Surrogate-model predictions

- film of RuAl(110) on hexagonal Co(0001): ML-r²SCAN+rVV10 work per unit area to separate the interface into two free surfaces 4.13 J m-2
- film of Ti₃Al(20-21) on TaN(11-20) (P-6m2): ML-r²SCAN+rVV10 work per unit area to separate the interface into two free surfaces 4.56 J m-2
- film of YCo₅(0001) on Hf₃AlN(001): ML-r²SCAN+rVV10 work per unit area to separate the interface into two free surfaces 4.11 J m-2
- film of YPo(100) on YIr₂(110): ML-r²SCAN+rVV10 work per unit area to separate the interface into two free surfaces 2.6 J m-2
- film of Cu(111) on LaSe(100): ML-r²SCAN+rVV10 work per unit area to separate the interface into two free surfaces 1.69 J m-2
- film of monoclinic Ga₂O₃(100) on SrCN₂(01-12): ML-r²SCAN+rVV10 work per unit area to separate the interface into two free surfaces 0.96 J m-2
- MgTiO₃(10−14)–CuAu(101) interface: ML-r²SCAN+rVV10 (remark: this method failed a lab check: a work of adhesion's change between two substrates) reversible work per unit area to separate the interface into two free surfaces 0.78 J m-2
- film of Cr₃C₂(100) on CaF₂(110): ML-r²SCAN+rVV10 (remark: this method failed a lab check: work of separation) work per unit area to separate the interface into two free surfaces 1.25 J m-2
- film of Zr₂Ni(110) on RuO₂(110): ML-r²SCAN+rVV10 work per unit area to separate the interface into two free surfaces 6.19 J m-2
- P63/mmc Nb2GaC(0001) on I41/a CaMoO4(001): ML-r²SCAN+rVV10 (remark: this method failed a lab check: work of separation) work per unit area to separate the interface into two free surfaces 2.66 J m-2
- film of MgSiAs₂(101) on PdSe₂(001): ML-r²SCAN+rVV10 work per unit area to separate the interface into two free surfaces 0.58 J m-2
- film of SrZn₂P₂(0001) on BeS(111)A: ML-r²SCAN+rVV10 work per unit area to separate the interface into two free surfaces 0.6 J m-2